Surrogate-model predictions for materials that may not exist (not simulated directly):

With ML-r²SCAN+rVV10, we obtain for amorphous Si33.2Al5.4O35N26.4 (remark: a learned potential made the glass) an E-modulus of 153 GPa.
Calculations on amorphous NbMgHf (atomic ratio Nb:Mg:Hf = 77:15:8) with ML-r²SCAN (remark: a learned potential made the glass; the modulus is about 15% above a fully relaxed glass's) yield an E-modulus of 91 GPa.
With ML-r²SCAN+rVV10, we obtain for amorphous Si21.4Na6.9Zr6.5W1.5O63.7 (remark: a learned potential made the glass) an E-modulus of 62 GPa.
Calculations on amorphous Hf31.5Ba8.9O35.2N24.4 with ML-r²SCAN+rVV10 (remark: a learned potential made the glass) yield an E-modulus of 109 GPa.
With ML-r²SCAN+rVV10, we obtain for amorphous As14S14Te33Se39 (remark: a learned potential made the glass) an E-modulus of 15.8 GPa.
Calculations on amorphous Zn₀.₃₇Si₀.₃Ca₀.₁₇Ta₀.₁₆O₁.₅₄ with ML-r²SCAN+rVV10 (remark: a learned potential made the glass) yield an E-modulus of 81 GPa.
With ML-r²SCAN+rVV10, we obtain for amorphous Ni94Si6 oxide (remark: a learned potential made the glass) an E-modulus of 102 GPa.
Calculations on amorphous GeTeSe (atomic ratio Ge:Te:Se = 5:47:48) with ML-r²SCAN+rVV10 (remark: a learned potential made the glass) yield an E-modulus of 16.4 GPa.
With ML-r²SCAN, we obtain for amorphous Zr55Si31Cr14 (remark: a learned potential made the glass; the modulus is about 15% above a fully relaxed glass's) an E-modulus of 120 GPa.
With ML-r²SCAN+rVV10, we obtain for amorphous AlPTeSe (atomic ratio Al:P:Te:Se = 36:13:20:31) (remark: a learned potential made the glass) an E-modulus of 36.2 GPa.
With ML-r²SCAN+rVV10, we obtain for amorphous La70Zn30 oxide (remark: a learned potential made the glass) an E-modulus of 78 GPa.
Calculations on amorphous Si22.8Al15.2O49.7N12.4 with ML-r²SCAN+rVV10 (remark: a learned potential made the glass) yield an E-modulus of 124 GPa.
Calculations on amorphous Si27.7K11.3O61 with ML-r²SCAN+rVV10 (remark: a learned potential made the glass) yield an E-modulus of 41.4 GPa.
Calculations on amorphous Al12.1Si11.1Ti10.4B2.1O64.3 with ML-r²SCAN+rVV10 (remark: a learned potential made the glass) yield an E-modulus of 91 GPa.
With ML-r²SCAN+rVV10, we obtain for amorphous B:H (48 at.% B and 52 at.% H, mass density 1.779 g cm⁻³) (remark: a learned potential made the glass) an E-modulus of 137 GPa.
Calculations on amorphous Si28.7Ti4.7O66.7 with ML-r²SCAN+rVV10 (remark: a learned potential made the glass) yield an E-modulus of 63 GPa.
With ML-r²SCAN+rVV10, we obtain for amorphous SiB0.172C0.379N0.172 (mass density 2.131 g cm⁻³) (remark: a learned potential made the glass) an E-modulus of 119 GPa.
Calculations on amorphous In30Sc6.7Hf2.8O60.6 with ML-r²SCAN+rVV10 (remark: a learned potential made the glass) yield an E-modulus of 114 GPa.
With ML-r²SCAN+rVV10, we obtain for amorphous Nb78Mg22 oxide (remark: a learned potential made the glass) an E-modulus of 77 GPa.
Calculations on amorphous CoNbSiB (atomic ratio Co:Nb:Si:B = 15:6:50:29) with ML-r²SCAN (remark: a learned potential made the glass; the modulus is about 15% above a fully relaxed glass's) yield an E-modulus of 146 GPa.
Calculations on amorphous As12Si18Zr70 with ML-r²SCAN+rVV10 (remark: a learned potential made the glass) yield an E-modulus of 117 GPa.
With ML-r²SCAN+rVV10, we obtain for amorphous Ta16.6Mg11.7Hf6.2O65.5 (remark: a learned potential made the glass) an E-modulus of 114 GPa.
With ML-r²SCAN+rVV10, we obtain for amorphous Hf74Ta16Zr10 oxide (remark: a learned potential made the glass) an E-modulus of 142 GPa.
With ML-r²SCAN+rVV10, we obtain for amorphous Al15.9Si14B4.5Ca3.4O62.1 (remark: a learned potential made the glass) an E-modulus of 80 GPa.